These calculated values have been blurred a little, so none is exact.

System: migration of the As_N–V_N pair in N1 Zr1 (Fm-3m, rock-salt); functional: approximate r2SCAN; 3D migration barrier: 3.5 eV.
At the approximate HSE06 level, the 3D migration barrier for Li interstitial migration in Ga1 P1 (F-43m, zinc-blende, 1+ charge state) is about 0.93 eV.
Approximate r2SCAN puts the 3D migration barrier for migration of the P_N–V_N pair in N1 Ti1 (Fm-3m, rock-salt) at about 3.5 eV.
The approximate HSE06 data give the migration barrier within the (0 0 1) plane for Ge interstitial migration in Al1 N1 (P6_3mc, wurtzite, neutral charge state) as about 1.32 eV.
Applied to Mg interstitial migration in O2 Zr1 (P2_1/c, monoclinic, 2+ charge state), approximate r2SCAN gives the 3D migration barrier as 2.24 eV.
With exchange and correlation described by approximate r2SCAN, the 3D migration barrier for N migration by the interstitial mechanism in GaP (F-43m, zinc-blende, charge 0, unpaired electrons: 1) is 1.5 eV.
Question: For P interstitial migration in O2 Si1 (P3_221, α-quartz, 1+ charge state) (remark: The lowest form's or the saddle's largest moves, in the smaller cell and then in HSE06, add up to over 0.8 Å, so HSE06's value is less sure), what is the barrier to migration in the [0 0 1] direction in approximate HSE06? Answer: 1.2 eV.
The approximate HSE06 prediction for the barrier to migration in the [0 1 0] direction of Ca interstitial migration in Al2 O3 (C2/m, θ-phase, 2+ charge state) is 0.66 eV.
For F migration by the interstitial mechanism in MgO (Fm-3m, rock-salt, charge -1), the approximate r2SCAN 3D migration barrier is 0.87 eV.
For reference, the approximate HSE06 migration barrier within the (0 0 1) plane for Mg migration by the vacancy mechanism in YOF (R-3m, rhombohedral, on Y's site, paired with a vacancy of Y, charge -4) (remark: 1 of the search's elastic bands or relaxations gave no result, which could hide a lower path; The guest and the vacancy have formal charges of one sign, so they may repel, and be kept together only by the definition) is 3.38 eV.
For a system consisting of Li interstitial migration in O4 Si1 Zr1 (I4_1/amd, zircon-type, 1+ charge state), the approximate r2SCAN barrier to migration in the [0 0 1] direction is 0.06 eV.
If approximate HSE06 is used for Au interstitial migration in O4 Si1 Zr1 (I4_1/amd, zircon-type, 1- charge state), the resulting barrier to migration in the [0 0 1] direction is 0.56 eV.
Next is Sb interstitial migration in C1 Si1 (F-43m, 3C, 3+ charge state) (remark: r2SCAN's barrier changed by -0.59 eV from the smaller supercell to the larger, so it may not be converged in the cell's size; In r2SCAN a form with the displaced host atom further from the guest, or the host further rearranged, lies up to 0.5 eV below the lowest compact form), where approximate r2SCAN puts the 3D migration barrier at about 3.90 eV.
